Neural-network predictions for possibly hypothetical materials (not calculations):

Within ML-r²SCAN, tetragonal Cd₂GeTe₄ [I4̄2m] is found to have a bulk modulus B0 of 23.6 GPa.